Estimated by a model fitted to DFT

When Zn(0001) on a TiSi<sub>2</sub>(001) [Fddd] substrate is calculated with surrogate r²SCAN+rVV10, the work of separation is 1.91 J/m2.
When BaPd(010) on a rhombohedral LaAlO<sub>3</sub>(10-14) substrate is calculated with surrogate r²SCAN+rVV10 (remark: this method failed a lab check: work of separation), the work of separation is 0.84 J/m2.
When Ta<sub>3</sub>AlC<sub>2</sub>(0001) on a TiN(100) substrate is calculated with surrogate r²SCAN+rVV10, the work of separation is 2.86 J/m2.
We ran surrogate r²SCAN+rVV10 on LiPd(0001) on a NbB(010) substrate and found that its work of separation is 4.09 J/m2.